Output of a DFT surrogate for materials that may not exist:

C6H14MgN8O14 in P-1, (111) surface / ML-r2SCAN / valence band maximum below the vacuum level: 6.56 eV
CsSnS3 (001) in P-1, No. 2 / ML-r2SCAN+rVV10 / valence band maximum below the vacuum level: 4.72 eV
zinc arsenate (010) in P2_1/c, No. 14 / ML-r2SCAN / valence band maximum below the vacuum level: 7.57 eV
Ca3Sc4O9 (01-12) in R-3, No. 148 / ML-r2SCAN+rVV10 / valence band maximum below the vacuum level: 4.98 eV
SbSiTe3 in R-3, (10-11) surface / ML-r2SCAN+rVV10 / valence band maximum below the vacuum level: 4.93 eV
NaBi(CO3)2 (10-1) in C2/c, No. 15 / ML-r2SCAN / valence band maximum below the vacuum level: 6.69 eV
Na2TlMoF6 (111) in Fm-3m, No. 225 / ML-r2SCAN+U / valence band maximum below the vacuum level: 4.70 eV
Cu2BeO4 (201) in Pnma, No. 62 / ML-r2SCAN / valence band maximum below the vacuum level: 6.56 eV
indium borate (10-10) in P6_3/mmc, No. 194 / ML-r2SCAN+rVV10 / valence band maximum below the vacuum level: 6.44 eV
Zn3TeO6 in P-6m2, (11-20) surface / ML-r2SCAN / valence band maximum below the vacuum level: 6.75 eV
iron(III) niobate (201) in C2/m, No. 12 / ML-r2SCAN / valence band maximum below the vacuum level: 6.55 eV
Cd4MgSe5 (210) in I-4, No. 82 / ML-r2SCAN+rVV10 / valence band maximum below the vacuum level: 6.08 eV
Rb2CuRhF6 in Fm-3m, (100) surface / ML-r2SCAN / valence band maximum below the vacuum level: 3.44 eV
Tl2TeCl4 (111) in P4/mmm, No. 123 / ML-r2SCAN / valence band maximum below the vacuum level: 5.97 eV
CaHfNi2Sb2 (110) in I-42d, No. 122 / ML-r2SCAN / valence band maximum below the vacuum level: 3.74 eV
NaCd2ScHf2O8 in P1, (001) surface / ML-r2SCAN+rVV10 / valence band maximum below the vacuum level: 5.82 eV
Co6Hg2Te7S (20-1) in C2, No. 5 / ML-r2SCAN+rVV10 / valence band maximum below the vacuum level: 4.93 eV
H12B3P2N (140) in Amm2, No. 38 / ML-r2SCAN+rVV10 / valence band maximum below the vacuum level: 6.83 eV
Sn2MoO4 (110) in C2, No. 5 / ML-r2SCAN+rVV10 / valence band maximum below the vacuum level: 4.54 eV
La4Se5S5 (101) in P4_2/mnm, No. 136 / ML-r2SCAN+rVV10 / valence band maximum below the vacuum level: 5.06 eV
NaBaSc(BO3)2 (0001) in R-3, No. 148 / ML-r2SCAN / valence band maximum below the vacuum level: 4.08 eV
Be7SnAsP4N (1-21) in P-1, No. 2 / ML-r2SCAN+rVV10 / valence band maximum below the vacuum level: 5.04 eV
Y2ZnPtO6 (011) in P2_1/c, No. 14 / ML-r2SCAN / valence band maximum below the vacuum level: 4.73 eV
Li3LaV2Ge2O12 (100) in Pn-3, No. 201 / ML-r2SCAN / valence band maximum below the vacuum level: 6.43 eV